{"compound": "Ti2Fe3Pt", "space_group": "P63/mmc, #194", "method": "ML-DFT-r2SCAN", "site magnetic moment (max.) [μB]": 2.65}